According to ML-r2SCAN, Ca2Gd2Si4O13 [C2/c] (at 300 K) has a phonon thermal conductivity of the isotopically pure crystal of 2.11 W/m·K.